The numbers that follow are not calculations or measurements: all are machine-learned estimates of what the specified method would give. Some random noise has been added.

We consider an overlayer of RuAl(110) on LaScO3(001) with Si at 2/3 monolayer coverage at the buried interface (remark: not checked against measurements), for which the ML-predicted r²SCAN work of separation is 2.10 J m⁻².
Evaluating the complex binding energy (energy released on pairing) for neutral defects for a Na_La-Bᵢ pair in hexagonal La₂O₃ with ML-predicted HSE gives about 6.4 eV.
The entry for the B–P complex (B$_\text{i}$–P$_\text{Ga}$) in beta-Ga$_{2}$O$_{3}$ (C2/m, no. 12) records the ML-predicted HSE binding energy (positive if they attract) (between neutral defects) as about 0.11 eV.
Here the segregation energy per dopant atom for one C atom in place of a host Si atom sitting between the MgY film and the SiGe(100) surface (remark: an idealized interface) is given by ML-predicted r²SCAN as about -1.52 eV.
Result for a single Cl interstitial added to a vacancy decorated with one Bi on adjacent substitutional sites in diamond cubic silicon (Fd$\bar{3}$m) (remark: all defects neutral), ML-predicted HSE level, interstitial trapping energy: about 3.5 eV.
Estimated binding energy E_b (neutral pair from neutral constituents, positive means attraction) for a defect pair of a substitutional Mg impurity and a substitutional Ca impurity in diamond cubic elemental silicon (ML-predicted HSE): 2.6 eV.
For substitutional Se on the Ge site at the interface of Hf5Si3 (Mn5Si3 type) on Ge(100) (remark: an idealized interface), the ML-predicted r²SCAN segregation energy (final minus initial energy as the dopant leaves the semiconductor interior for the best interface site) is about -3.3 eV.
For Ir(111) bonded to BaO-terminated BaSnO3(001) with Cr at 0.88 monolayer coverage in between (remark: this method failed a lab check: a work of adhesion's change between two substrates), we find the ML-predicted r2SCAN+rVV10 work of separation to be 1.6 J m⁻².
If ML-predicted r2SCAN+rVV10 is used for the Ag(111)-on-Nb2O5(111) interface carrying Mg at a coverage of 1.00 ML (remark: this method failed a lab check: a work of adhesion's change between two substrates), the resulting work of separation (relaxed separated slabs minus the joined interface, per unit area, with the impurity on its preferred side) is 2.4 J m⁻².
